Estimated by a model fitted to DFT

| Compound | System | Method | Binding energy (positive if they attract) (Ga_Si(-1) + Mg_Zr(-1) → Ga_Si–Mg_Zr(-2)) [eV] |
|---|---|---|---|
| zircon (ZrSiO4) | gallium at the silicon position neighboring magnesium at the zirconium position (GaSi–MgZr) | estimated HSE | 0.08 |